ML estimates (not first-principles results).

Formula; Symmetry; Case; Method; Remark; Result
La2(TeO3)3; Pnma; Zr on La's site, in the growth that favours it most; ML-r2SCAN with HSE06 band edges; further charges may be stable; defect formation energy E^f for a mid-gap Fermi level 1.56 eV
amorphous Sn7Se48Te45; -; -; ML-r2SCAN+rVV10; a learned potential made the glass; formation energy 0.04 eV atom⁻¹
C (0001) [P63/mmc] contact on As2Te3 (001) [C2/m]; -; -; ML-r2SCAN+rVV10 with HSE06 band edges; this method failed a lab check; Schottky barrier to the conduction band 0.32 eV
AcSbS3; P21/c; -; ML-r2SCANh; -; high-frequency relative permittivity 6.13